# Learned estimates of DFT results for possibly hypothetical materials

Within ML-DFT-HSE06, Mn on Ga's site in Ga2SbP [P-4m2] (remark: further charges may be stable) is found to have a transition level above valence band (0/-1) of 0.12 eV.
Within ML-DFT-r2SCAN, Cu2ZnIn2S5 [C2] is found to have a predicted band gap of 0.54 eV.
Within ML-r²SCAN+rVV10, the (100) surface of NaCuSe2 [P21/c] is found to have a surface energy of 0.36 J/m².
C2KO6Y [C2/c] was studied in ML-DFT-r2SCAN, where its mean electron effective mass equals 1.29 electron masses.
amorphous Si56P25B19 oxide was studied in ML-r²SCAN+rVV10 (remark: a learned potential made the glass), where its formation energy equals -2.70 eV/atom.
amorphous S0.41As0.24Ge0.21La0.14 was studied in ML-r²SCAN+rVV10 (remark: a learned potential made the glass), where its density equals 4.24 g/cm³.
Within ML-DFT-r2SCAN, CaMg2Ti2O7 [Cmc21] is found to have a hole mass of 2.96 m_e.
A lithium dopant on a mercury site (Li_{Hg}) in As4HgSeY4 [R3m] was studied in ML-DFT-HSE06 (remark: further charges may be stable), where its transition level above valence band (0/-1) equals 0.00 eV.
the cesium oxide (10-14) (R-3m)/gallium oxide (100) (C2/m) interface was studied in ML-r²SCAN+rVV10 (remark: this method failed a lab check), where its work of separation equals 0.95 J/m².
Within ML-r²SCAN+rVV10, amorphous Nb0.67Ga0.29La0.04O2.17 (remark: a learned potential made the glass) is found to have a density of 4.50 g/cm³.
O7Sb2Sn [Cmmm] was studied in ML-r²SCANh, where its static dielectric constant equals 11.3.
BeCd3S4 [P-43m] was studied in ML-r²SCAN, averaged at 300 K, over all directions, where its mean hole mass equals 0.97 mₑ.
A fluorine dopant on an oxygen site (F_{O}) in Ba3O7Ti2 [Fmm2] was studied in ML-r²SCAN with HSE06 band edges (remark: further charges may be stable), where its transition level above valence band (+1/0) equals 3.60 eV.
Within an ML model of the study of a defect (r²SCAN, against HSE06's band edges), F on O's site in TiO2 [I41/amd] (remark: further charges may be stable) is found to have a defect's formation energy in mid-gap, under the growth that favours it of -1.81 eV.
the SrxPb1−xTiO3 (x = 0.5)/KTaxSb1−xO3 (x = 0.5) heterojunction, pseudomorphic on PbSnO3(001) was studied in an ML model of a dielectric-dependent hybrid + SOC (remark: this method failed a lab check), where its electron barrier from the first layer into the second equals 0.78 eV.
Within ML-DFT-r2SCAN, a neutral silver vacancy (V_{Ag}) in AgInO2 [R-3m] (Ag-rich) is found to have a formation energy of 1.56 eV.
LiH3Ta2O7 [C2/m] was studied in ML-DFT-r2SCAN, where its electronic permittivity equals 3.46.
lanthanum indate (001) with a ruthenium(0001) overlayer was studied in ML-r²SCAN+rVV10 with HSE06 band edges, where its electron barrier equals 1.49 eV.
Ca23KO32TaZr3 [P-1] was studied in ML-r²SCAN+U (remark: without LO-TO splitting), where its highest zone-center phonon frequency equals 637 cm⁻¹.
amorphous Ag62Si21Al17 oxide was studied in ML-r²SCAN+rVV10 (remark: a learned potential made the glass), where its Young's modulus equals 70 GPa.
Mn7SnTi8 [Fm-3m] was studied in ML-r²SCAN, from the Fermi surface, where its mean plasma frequency equals 3.29 eV.
Within ML-r²SCAN+rVV10, AuInS2Se [P21/c] is found to have a bulk modulus of 30.7 GPa.
Within ML-r²SCAN, without spin-orbit coupling, averaged at 300 K, over all directions, Li2AlBSe4 [I-4] is found to have a mean hole mass of 0.80 mₑ.
Within ML-r²SCAN+rVV10, NpSe2 [P4/nmm] is found to have a plasma frequency of 3.91 eV.